Learned estimates of DFT results for known or invented materials (not first-principles results).

ML-DFT (r2SCAN) gives the cobalt hafnium telluride Co2HfTe2 (Pnma) an estimated band gap of 0.00 eV. ML-HSE06 on a learned potential's paths gives migration of the Sr vacancy in strontium oxide SrO (Fm-3m) (ion charge: 2, path: the easiest) a barrier height for migration of 1.72 eV. ML-r2SCAN+rVV10 predicts that SO2F2 (P4_12_12) has a heat of formation of -1.68 eV/atom. ML-DFT (r2SCAN) predicts that BRh2Au2N (Fdd2) has an estimated band gap of 0.00 eV. ML-DFT (r2SCAN) predicts that amorphous Ge35As8Se52S5 (remark: a learned potential made the glass) has an εs of 11.7. ML-DFT (r2SCAN) gives Y6InP6Pd2 (P-31m) an intrinsic resistivity at 300 K of 59 uOhm cm. ML-HSE06, on the structure from r2SCAN gives the magnesium niobium oxide Mg6NbO8 (P2/c) an ε∞ of 3.39. ML-r2SCAN+rVV10 predicts that AlSbO3 (P6_322) has an incompressibility of 49.4 GPa.